Estimates, from a fitted model

# ML-estimated bandgap [eV]; ML-estimated point of fusion [K]; ML-estimated characteristic Debye temperature [K]; ML-estimated low-frequency dielectric constant; ML-estimated heat of formation [eV/atom]
P2S2.55Te0.45 | 2.46, 585, 200, 9, -0.19
Na2CuTeS6 | 1.69, 700, 220, 11, -0.49
KLiCoSe2 | 1.49, 1080, 200, 10, -0.99
SrCd2Sb0.3P1.7 | 1.17, 1309, 270, 19, -0.69
monoclinic Al4Ba0.94Cd0.06Se7 (Pc, no. 7) | 3.36, 1455, 240, 11, -1.33
NaSbS6 | 2.16, 638, 210, 11, -0.42
Sr0.4Ca0.6BrF | 6.88, 1118, 260, 9, -3.34
rhombohedral Li3NbS3Se (R3m, no. 160) | 2.95, 999, 230, 5.5, -1.26
Tb(NaTe)3 | 1.97, 1207, 180, 12, -1.28
TiCuS2 | 0.79, 1318, 340, 25, -1.11
Co0.96Be0.04Cr2O4 | 2.83, 2360, 590, 11, -2.14
Ho2HfSe4.94S0.06 | 0.94, 1826, 240, 23, -1.87
K6MnZnBr10 | 4.71, 759, 160, 6.3, -1.77
Li3AuBr6 | 1.71, 576, 150, 9, -1.11
TaAgAs4O13 | 3.40, 1155, 330, 10, -1.62
Te0.9S0.1 | 0.54, 647, 150, 37, -0.01
Ca6Ta3In3Bi4O24 | 3.07, 1753, 380, 58, -2.51
Cu0.1396Ag0.5254Ga0.635Ge0.36S2 | 2.54, 1120, 270, 9, -0.61
Na2Cd2Te3 | 1.86, 979, 150, 14, -0.72
LaTmS2O | 2.75, 1890, 290, 22, -2.97
NdPPb2O6 | 3.51, 1466, 280, 28, -2.41
La4S3O4 | 2.79, 1935, 320, 18, -3.20
Al0.88Mn0.12N | 5.02, 2350, 810, 10, -1.53
Al5Ge3N | 0.93, 1034, 400, 25, -0.27